Estimates, from a fitted model

Columns: ML-estimated Poisson's ratio; ML-estimated bulk modulus [GPa]
Zr₄NbC₄N: 0.20 240
La₀.₉₆Ca₀.₀₄CrO₃: 0.27 190
Ba₃Sc₂SeO₉: 0.24 140
Li2InI5: 0.28 13
LiSiAsO₅: 0.26 100
Sr(HO)₂: 0.24 32
Lu2Fe17: 0.26 130
tetragonal Dy₂SrIn₂O₇ (I4/mmm): 0.30 150